Estimates, from a fitted model

For each compound: ML-estimated bulk modulus [GPa]; ML-estimated melting point [K]; ML-estimated enthalpy of formation [eV/atom]; ML-estimated Young modulus [GPa]
Ag3Pr2ScSn3, 72, 1479, -0.63, 100
Mn0.951Pd0.049, 120, 1462, -0.06, 180
AgO3, 32, 558, 0.13, 46
Ni11V6O26, 140, 1671, -1.84, 170
Cu2La10O21Sn2, 120, 2054, -3.14, 140
BaMn1.84Co0.16Sb2, 39, 1460, -0.61, 56
Cs3O8TmV2, 45, 1574, -2.76, 61
CoEuGa3, 71, 1183, -0.51, 110